formula; space group; method; result
Sr₃Mg₇TiGa₉; Cmm2; ML-DFT (r2SCAN); density 4.21 g/cm³
CaY₄TiCo₂; Pm; ML-DFT (r2SCAN); interband ε2 (1.5 eV) 23.1